# Machine-learning estimates for possibly hypothetical materials (not simulated directly)

Calculations on AgTa0.25Nb0.75O3/LaSc0.5In0.5O3 on KTaO3(001) with an ML model of a dielectric-dependent hybrid+SOC (remark: this method failed a lab check) yield a valence-band edge of AgTa0.25Nb0.75O3 above that of LaSc0.5In0.5O3 of 0.77 eV.
With ML-r2SCAN+rVV10 with HSE06 band edges, we obtain for a Ni5Ge3 (001) [C2]/Sr3P4 (010) [Fdd2] stack (remark: this method failed a lab check) a Schottky barrier Φn of 0.69 eV.
With ML-r2SCAN, we obtain for CsAsP2O7 [C2, #5] an electron band mass of 2.08 m0.
Calculations on In0.1875Al0.8125As/In0.375Al0.625As0.875Sb0.125 on InP(001) with ML-HSE06+SOC (remark: this method failed a lab check) yield a valence-band edge of In0.1875Al0.8125As above that of In0.375Al0.625As0.875Sb0.125 of -0.21 eV.
Calculations on Ca2AlSbO6 [P2_1/c, #14] with ML-r2SCAN yield a predicted electronic band gap of 4.17 eV.
Calculations on Sc2Nb12BiWO10 [Cmmm, #65] with ML-r2SCAN yield a bulk modulus B of 203 GPa.
With ML-r2SCAN, we obtain for the (110) surface of Ti2NbVSi2 [P-4m2] an E_surf of 2.37 J/m².
Calculations on LiMgZnHgScSe5 [P1, #1] with ML-HSE06 yield a predicted electronic band gap of 2.38 eV.
Calculations on 1L-WSi2N4 on a Mo (100) electrode with ML-r2SCAN+rVV10 with HSE06 band edges (remark: this method failed a lab check) yield a Schottky barrier Φn of 0.28 eV.
Calculations on glassy S-Sb-Ga (18 at.% Sb and 11 at.% Ga, balance S) with ML-HSE06 (remark: a learned potential made the glass) yield a predicted band gap excluding tail states of 1.93 eV.
With ML-r2SCAN+rVV10, we obtain for CaZn6GeSe8 [Cm, #8] a G of 19.8 GPa.
Calculations on Vac_C^{0} in titanium cobalt nickel carbide Ti5Co2NiC5 [Pmma, #51] (C-rich conditions) with ML-r2SCAN yield a formation energy of 0.74 eV.